{"compound": "ReGa₃", "space_group": "No. 15", "method": "ML-r²SCAN", "magnetisation [T]": 0.010}
{"compound": "NaCoN", "space_group": "No. 62", "method": "ML-r²SCAN", "distance to the next valence band of its spin [eV]": 0.010}
{"compound": "RhSeBr", "space_group": "C2/m", "system": "at 300 K", "method": "ML-r2SCAN+rVV10", "median free path (heat carriers) [nm]": 47}
{"compound": "Hf₂Rh₅PtB", "space_group": "No. 123", "method": "ML-r²SCAN", "rms Fermi velocity [×10⁵ m/s]": 3.64}